Note: every value here is a machine-learned estimate of the named method's result; none was calculated or measured. Some random noise has been added.

The estimated r2SCAN interfacial segregation energy for a single S interstitial in the interfacial region of amorphous HfO2/Si3Ge(001) (remark: an idealized interface; a learned potential made the glass) is about -1.30 eV.
Using estimated r2SCAN, we find that the relaxed interfacial work of separation for the Ce(111)/PtCoO2(11-20) (delafossite structure) interface with 1.3e15 C atoms per square centimetre (remark: not checked against measurements) is 1.56 J/m².
Our estimated HSE06 estimate of the neutral-pair binding energy (positive when the pair is more stable than its separate neutral parts) for the Ag-on-Ge substitution and a single Pd interstitial in adjacent positions in the germanium lattice is 1.5 eV.
Density functional theory with estimated r2SCAN puts the segregation energy for substitutional Be at the interface of GdSi2 on Ge(111) (remark: an idealized interface) at -0.93 eV.
With the estimated r2SCAN functional, the segregation energy (best interface site versus semiconductor bulk, negative values favour pile-up) for interstitial Mn at the interface that Ge(001) forms with FeGe (FeSi type) (remark: an idealized interface) works out to -3.16 eV.
For the nearest-neighbour configuration of interstitial Mo and an extra Sc atom between lattice sites in Y2O3 (remark: all defects neutral), we find the estimated HSE06 defect-defect binding energy to be about 0.66 eV.
Turning to Cu at an interstitial site with In occupying one Si site as its nearest neighbour in Si (Fd-3m), the estimated HSE06 binding energy (separated minus paired, all defects neutral) amounts to about 1.47 eV.
Estimated r2SCAN predicts the work of separation (relaxed separated slabs minus the joined interface, per unit area, with the impurity on its preferred side) for Ag(111) deposited over Ti impurities at 2.0e14 cm⁻² on Sr-ended SrHfO3(010) (orthorhombic perovskite structure) (remark: not checked against measurements) to be 1.3 J/m2.
If estimated HSE06 is used for Mg at a site normally held by Zn as a nearest neighbour of substitutional S on the Te site in zinc-blende ZnTe (remark: all defects neutral), the resulting defect-defect binding energy is 0.6 eV.
When the Co interstitial with the Ti-on-Sn substitution as its nearest neighbour in SnO is treated with estimated HSE06, the neutral-state binding energy is 0.8 eV.
The estimated r2SCAN result for the relaxed work of adhesion of Cr(110) on Ta-ended tungsten carbide-type TaN(10-12) with an amount of H equivalent to 0.38 ML where the two meet (remark: not checked against measurements) is 3.3 J/m2.
In estimated HSE06, the pair binding energy associated with the 1NN complex of Te substituting for O with an extra F atom between lattice sites in β-Ga2O3 (remark: all defects neutral) is 0.2 eV.
Note that the estimated r2SCAN+rVV10 relaxed separation work for Rh(001) on rutile-type TiO2(110) with 13.7 atoms/nm² of N trapped beneath the film (remark: this method failed a lab check: a work of adhesion's change between two substrates) is 0.1 J/m2.
